Predictions of a model fitted to DFT for known or invented materials

formula & space group & system & method & remark & (0/−) level relative to the valence band maximum [eV] \\
\hline
ZnAlAsS & R3m, #160 & N$_\text{As}$ & ML-HSE & further charges may be stable & 2.1 \\
InSe (indium(II) selenide) & R$\bar{3}$m, #166 & V$_\text{Se}$ & ML-HSE & further charges may be stable & 1.1 \\
Ca$_{2}$Be$_{20}$SiN$_{16}$ & P2$_{1}$, #4 & Si$_\text{i}$ & ML-r2SCAN with HSE06 band edges & further charges may be stable & 3.4 \\
Ag$_{3}$NbSe$_{2}$S$_{2}$ & Cmm2, #35 & N$_\text{S}$ & ML-DD-RSH-CAM & further charges may be stable & 1.0 \\
PtSeS & P-6m2 & Se on Pt's site & ML-HSE & further charges may be stable & 1.0 \\
CaGeSiO$_{5}$ & C2/c, #15 & Ga$_\text{Ge}$ & ML-HSE & further charges may be stable & 1.0 \\
CaGe$_{2}$F$_{6}$ & P$\bar{1}$, #2 & V$_\text{F}$ & ML-HSE & further charges may be stable & 3.7 \\
BaTiF6 & R-3 & F vacancy & ML-r2SCAN with HSE06 band edges & further charges may be stable & 7.0 \\
Bi$_{12}$TiO$_{20}$ & I23, #197 & Al$_\text{Ti}$ & ML-r2SCAN with HSE06 band edges & further charges may be stable & 0.5 \\
wurtz-stannite Ag$_{2}$CdGeS$_{4}$ & - & Al$_\text{Ge}$ & ML-HSE & further charges may be stable & 0.1 \\
SrLa$_{2}$Al$_{2}$O$_{7}$ & I4/mmm, #139 & Mg$_\text{La}$ & ML-r2SCAN with HSE06 band edges & further charges may be stable & 0.8 \\
BiSiTe$_{3}$ & P$\bar{3}$1m, #162 & Pt$_\text{Te}$ & ML-HSE & further charges may be stable & 0.5 \\
Ag2SnTeSe2 & Cmc21 & Al on Sn's site & ML-HSE & further charges may be stable & 0.1 \\
FrIn$_{3}$ & I$\bar{4}$m2, #119 & V$_\text{In}$ & ML-r2SCAN with HSE06 band edges & further charges may be stable & 0.0 \\
MgSnAs$_{2}$ & I$\bar{4}$2d, #122 & Al$_\text{Sn}$ & ML-r2SCAN+rVV10 with HSE06 band edges & further charges may be stable & 0.0 \\
scheelite zirconium orthogermanate & - & Zn$_\text{Zr}$ & ML-r2SCAN with HSE06 band edges & further charges may be stable & 1.0 \\